{"compound": "Hf₂Ti₂CoNiSb₆", "space_group": "#123", "method": "ML-DFT (r2SCAN)", "imaginary part of the dielectric function at 633 nm": 19.6}
{"compound": "Ni4InGe", "space_group": "C2/m", "method": "ML-DFT (r2SCAN)", "imaginary part of the dielectric function at 633 nm": 13.0}
{"compound": "Zr₃CuSi₂Ge₄", "space_group": "#38", "method": "ML-DFT (r2SCAN)", "imaginary part of the dielectric function at 633 nm": 26.8}
{"compound": "GaPt₅", "space_group": "#191", "method": "ML-DFT (r2SCAN)", "imaginary part of the dielectric function at 633 nm": 25.2}